Q: What does ML-r2SCAN give for Fe5Pd4Pt [P4/mmm]?
A: The density of states at the Fermi energy is 0.663 per eV per atom.

Q: What does ML-r²SCAN+rVV10 give for the cubic RuAl (100)/orthorhombic ZrGeTe₄ (010) interface?
A: The shortest distance across the interface is 2.50 Å.

Q: What does ML-r2SCAN give for In₄IrGa₅ [P4/mmm]?
A: The reflectance at 633 nm is 77.7 %.

Task: estimate the ML-r²SCAN+rVV10 result for NaSbSe₂ [R3̄m].
Answer: B 42 GPa